| Crystal | Theory | Remark | Interlayer separation energy [J m-2] |
|---|---|---|---|
| bilayer of Ti2PS2 | ML-r2SCAN+rVV10 | this method failed a lab check | 0.371 |